## Pm3Sn5(1 1 0) slab (Cmcm)
an ML model of the study of adsorption in HSE06 (starting from r2SCAN's structures) results
HSE06 ΔE_ads(H): -0.11 eV

## Ca2IrO4 (I41/acd), (001) surface
ML-RPBE results
O adsorption energy (RPBE): 2.44 eV

## Tb2ZrS5 (Pnma), (010) surface
an ML model of the study of adsorption in HSE06+D4 (starting from r2SCAN's structures) results
ΔE_ads(CO) at the HSE06-D4 level: -0.61 eV

## Al12Ni15SbRh3(1 1 2) slab (P1)
an ML model of the study of adsorption in HSE06+D4 (starting from r2SCAN's structures) results
N adsorption energy (HSE06+D4): -0.50 eV